Within ML-HSE, N vacancy in YAl3N4 (Cm) (remark: further charges may be stable) is found to have a (0/−1) defect level above the top of the valence band of 3.4 eV.
Within ML-r2SCAN with HSE06 band edges, vanadium at the titanium position in orthorhombic Li₅TiN₃ (Imm2, #44) (remark: further charges may be stable) is found to have a (0/−1) defect level above the top of the valence band of 3.3 eV.